Machine-learning estimates, not calculations

ML-r2SCAN+rVV10 gives a K(110)/V2O5(001) (shcherbinaite structure) stack (remark: this method failed a lab check: a work of adhesion's change between two substrates) a reversible work per unit area to separate the interface into two free surfaces of 1.8 J m⁻².